Estimates, from a fitted model

# ML-estimated elastic modulus [GPa]; ML-estimated formation enthalpy [eV/atom]; ML-estimated volume per atom [Å³ per atom]; ML-estimated bulk modulus [GPa]
O2 Se1 Y2: 161 -3.57 17.1 110
Fe2 Nb1 O8 Ta1: 213 -2.46 11.2 200
C3 Ca2 Hf3 N2: 251 -1.17 13.9 160
Ba1 N2 Sn1: 104 -0.52 18.1 90
Ni4As10.08Sn1.92: 125 -0.21 18.2 100
Ca8 O15 Pt2 Sm2: 157 -2.87 13.4 130
Cu12 Ir1 Pd10 Te2: 119 -0.15 14.0 150
Br1 K2 O2: 26.8 -1.37 22 21